Surrogate-model predictions for possibly hypothetical materials (not first-principles results)

CaAg(SeO3)2 (C2/c) by ML-HSE06 => optical dielectric constant 3.7
Y2ScO3(OH)Se (R-3m) by ML-HSE06 => optical dielectric constant 4.6
elpasolite Rb2KInF6 by ML-r2SCAN => optical dielectric constant 2.0
LaTiVO6 (Pna21) by ML-r2SCAN => r2SCAN electronic dielectric constant 5.9
Ca2LaNbN4 (Pmn21) by ML-r2SCAN => optical dielectric constant 5.5
Cu(H2AsO2)2 (Pmma) by ML-r2SCAN and r2SCAN+rVV10 => optical dielectric constant 3.3
C9H10N4O3 (P-1) by ML-HSE06 => optical dielectric constant 2.9
niobium(V) oxide (Nb2O5) (C2) by ML-HSE06 => optical dielectric constant 5.3
Ca9Y2O12 (C2221) by ML-HSE06 => optical dielectric constant 3.4
Y2HgO4 (C2/m) by ML-r2SCAN => r2SCAN electronic dielectric constant 4.3
barium trimolybdate (BaMo3O10) (P21/c) by ML-r2SCANh => optical dielectric constant 4.2
LaAl5S8 (P63/mcm) by ML-r2SCAN => r2SCAN electronic dielectric constant 5.8